Surrogate-model predictions

{"compound": "α-Al2O3", "system": "complex of a substitutional S impurity at the O site and a substitutional F impurity at the O site", "method": "ML-predicted DFT-HSE06", "E_b (positive = bound) for F_O⁺ + S_O⁴⁺ -> (F_O-S_O)⁵⁺ [eV]": -0.99}
{"compound": "wurtzite AlN", "space_group": "P6_3mc", "system": "complex of a substitutional Se impurity at the N site and a substitutional In impurity at the Al site", "method": "surrogate DFT-HSE06", "remark": "shallow levels aren't counted", "charge-state transition level (3+/+) referenced to the VBM [eV]": 0.17}
{"compound": "diamond cubic Si", "space_group": "Fd-3m", "system": "complex of a Cr interstitial and a Cl interstitial", "method": "estimated DFT-HSE06", "E_b (positive = bound) for Cl_i⁰ + Cr_i⁰ -> (Cl_i-Cr_i)⁰ [eV]": 1.07}
{"compound": "monoclinic HfO2", "space_group": "P2_1/c", "system": "complex of a Cu interstitial and a substitutional C impurity at the Hf site", "method": "ML-DFT-HSE06", "E_b (positive = bound) for Fermi level at the host's own trapped hole's level [eV]": 0.49}
{"compound": "rutile SnO2", "system": "complex of a substitutional Ta impurity at the Sn site and a Sn antisite on the O site", "method": "ML-estimated DFT-HSE06", "E_b (positive = bound) for neutral pair from neutral constituents [eV]": 0.52}
{"compound": "HfZrO4", "space_group": "Pc", "system": "Lu on Hf's site next to Sc on Hf's site, an ordered alloy", "method": "surrogate DFT-HSE06", "E_b (positive = bound) for neutral pair from neutral constituents [eV]": 0.87}
{"compound": "4H-SiC", "space_group": "P63mc", "system": "Cl on Si's site next to P on Si's site", "method": "surrogate DFT-HSE06", "E_b (positive = bound) for Cl_Si²⁺ + P_Si⁺ -> (Cl_Si-P_Si)³⁺ [eV]": -0.64}
{"compound": "h-BN", "system": "complex of a substitutional Y impurity at the B site and a substitutional Cl impurity at the N site", "method": "estimated DFT-HSE06", "E_b (positive = bound) for Cl_N²⁺ + Y_B⁰ -> (Cl_N-Y_B)²⁺ [eV]": 1.34}
{"compound": "cubic GaAs", "system": "complex of a missing As atom and a substitutional F impurity at the As site", "method": "ML-predicted DFT-HSE06", "remark": "shallow levels aren't counted", "charge-state transition level (0/-) under the CBM [eV]": 0.4}
{"compound": "beta-Ga2O3", "space_group": "C2/m", "system": "complex of a substitutional Sn impurity at the Ga site and a substitutional K impurity at the Ga site", "method": "ML-DFT-HSE06", "E_b (positive = bound) for K_Ga²⁻ + Sn_Ga⁺ -> (K_Ga-Sn_Ga)⁻ [eV]": 0.78}
{"compound": "quartz (SiO2)", "space_group": "P3_221", "system": "complex of a Li interstitial and a substitutional P impurity at the O site", "method": "ML-DFT-HSE06", "remark": "shallow levels aren't counted", "charge-state transition level (2+/+) referenced to the VBM [eV]": 1.7}
{"compound": "wurtzite GaN", "system": "complex of a substitutional Lu impurity at the Ga site and a substitutional C impurity at the Ga site", "method": "surrogate DFT-HSE06", "E_b (positive = bound) for C_Ga⁺ + Lu_Ga⁰ + e⁻ -> (C_Ga-Lu_Ga)⁰ [eV]": 0.7}